ML-DFT (r2SCAN) gives Ge3(PO4)F3 in P1 an electron density of states mass of 2.7 m_e.
ML-r2SCAN with HSE06 band edges predicts that the lead self-interstitial in Ba3PbF10 (barium lead fluoride) in Cmcm, orthorhombic (in the growth that favours it most) (remark: further charges may be stable) has a formation energy with Fermi level at valence band top (charge +1) of -0.51 eV.